Estimates, from a fitted model

# ML-estimated band gap [electron volts]
Zr0.05Hf0.95Se2: 1.17
HgCuIO: 2.13
Cu3TbNa2Te4: 1.03
Cd3KI7: 3.13
CaFe0.9Sc0.1SeO: 1.69
R-3c Zn0.85Cu0.15CO3: 3.62
F-43m In0.88Ga0.12N: 1.11
Sc4Te3S4: 1.04
K2Mg3(B4O7)4: 6.85
Al2GeTe3: 1.34
Sr3Ga(PO4)3: 6.29
AsO (arsenic monoxide): 3.34
Nb2Si0.9Sc0.1Te4: 0.26
NaTaWO6: 3.62
Al0.7Mn0.3N: 3.14
C2/m Al0.48Ga1.46In0.0564Fe0.0036O3: 4.98
I-42m SrLi2SiS4: 4.35
R3m In4CdSb4S: 0.35
Zn0.78Mg0.22Ga2O4: 4.60
Cs2F6Te: 5.15
ErV2TmO8: 3.62
Cc Na2CdGe1.96Sb0.04Se6: 2.31
Bi2S1.6Te1.4: 0.25
DyIS: 3.47
C2S2H8Cl3BrO4: 4.57
ZnSc2S1.78Se2.22: 1.62
Mo2Na2SrO8: 4.20
Pt0.02I1.98: 1.03
Cu6PSe5Cl: 1.71
Cu2HfRb2S4: 2.59
KHfAsO4.92C0.08: 5.04
Zn5SrSb4: 0.08